Machine-learning estimates, not calculations

Task: estimate the ML-estimated r2SCAN+rVV10 result for P4/nmm AgLaOS(001) on I-42m Cu2ZnSiTe4(110).
Answer: work of separation (WoS) 1.12 J m⁻²

Task: estimate the ML-estimated r2SCAN+rVV10 result for α-Ti2Se(110)/1T-PtTe2(0001).
Answer: work of separation (WoS) 1.95 J m⁻²

Task: estimate the ML-estimated r2SCAN+rVV10 result for orthorhombic Y3Ge4(001)/η′-Cu6Sn5(110).
Answer: work of separation (WoS) 1.86 J m⁻²

Q: What does ML-estimated r2SCAN+rVV10 give for tetragonal Ti2N(110)/rhombohedral NiS(10-11)?
A: The work of separation (WoS) is 4.56 J m⁻².

Q: What does ML-estimated r2SCAN+rVV10 give for hexagonal PbI2(0001) [4H polytype]/trigonal MgBr2(0001)?
A: The work of separation (WoS) is 0.15 J m⁻².

Task: estimate the ML-estimated r2SCAN+rVV10 result for Mg(0001) bonded to K-terminated KMgF3(001) (remark: this method failed a lab check: a work of adhesion's change between two substrates).
Answer: interfacial cleavage energy 0.24 J m⁻²

Q: What does ML-estimated r2SCAN+rVV10 give for tetragonal TiAl(101)/rhombohedral B13C2(0001)?
A: The work of separation (WoS) is 4.49 J m⁻².

Q: What does ML-estimated r2SCAN+rVV10 give for CrB-type TaB(001)/orthorhombic Na2PtO2(001) (remark: this method failed a lab check: work of separation)?
A: The work of separation (WoS) is 1.78 J m⁻².

Task: estimate the ML-estimated r2SCAN+rVV10 result for Fm-3m Co2FeAl(110) on I4/mmm Hf3Te2(001).
Answer: work of separation (WoS) 0.86 J m⁻²

Q: What does ML-estimated r2SCAN+rVV10 give for L21 Co2FeAl(100)/AlB2-type YbSi2(11-21)?
A: The work of separation (WoS) is 4.28 J m⁻².

Task: estimate the ML-estimated r2SCAN+rVV10 result for cubic BaNbO3(100)/monoclinic ZrTe3(001).
Answer: work of separation (WoS) 1.38 J m⁻²

Q: What does ML-estimated r2SCAN+rVV10 give for orthorhombic Pt3Ge2(100)/cubic SrMg(110)?
A: The work of separation (WoS) is 3.31 J m⁻².

Task: estimate the ML-estimated r2SCAN+rVV10 result for cubic LuPd(110)/cubic Cu3Au(110).
Answer: work of separation (WoS) 3 J m⁻²

Task: estimate the ML-estimated r2SCAN+rVV10 result for tetragonal MoO2(001)/hexagonal NbSe2(0001).
Answer: work of separation (WoS) 1.08 J m⁻²

Task: estimate the ML-estimated r2SCAN+rVV10 result for rhombohedral NaLuS2(0001)/wurtz-stannite Cu2HgSiSe4(010).
Answer: work of separation (WoS) 0.39 J m⁻²

Task: estimate the ML-estimated r2SCAN+rVV10 result for Cmcm ZrGe2(010) on I41/amd YSi2(101).
Answer: work of separation (WoS) 2.37 J m⁻²

Q: What does ML-estimated r2SCAN+rVV10 give for P21/c MoO2(010) on I4/mcm Ta2Ni(110)?
A: The work of separation (WoS) is 3.99 J m⁻².

Q: What does ML-estimated r2SCAN+rVV10 give for hexagonal WSe2(0001)/tetragonal Sr4As2O(001)?
A: The work of separation (WoS) is 0.47 J m⁻².

Q: What does ML-estimated r2SCAN+rVV10 give for Fm-3m Co2MnGe(110) on Pnma LaRhO3(001) (remark: this method failed a lab check: work of separation)?
A: The work of separation (WoS) is 3.05 J m⁻².

Q: What does ML-estimated r2SCAN+rVV10 give for bcc Na(100)/β-YSF(10-10) (remark: this method failed a lab check: work of separation)?
A: The work of separation (WoS) is 0.56 J m⁻².

Task: estimate the ML-estimated r2SCAN+rVV10 result for orthorhombic NbB(010)/CrB-type TaB(111).
Answer: work of separation (WoS) 5.45 J m⁻²

Q: What does ML-estimated r2SCAN+rVV10 give for tetragonal SrGa4(101)/orthorhombic Sr2Ge(010) (remark: this method failed a lab check: work of separation)?
A: The work of separation (WoS) is 1.74 J m⁻².

Q: What does ML-estimated r2SCAN+rVV10 give for orthorhombic Ag2SeO4(001)/monoclinic Al2Ge2O7(11-1)?
A: The work of separation (WoS) is 1.07 J m⁻².

Q: What does ML-estimated r2SCAN+rVV10 give for rock-salt TbAs(100)/thortveitite-type Lu2Si2O7(110) (remark: this method failed a lab check: work of separation)?
A: The work of separation (WoS) is 0.85 J m⁻².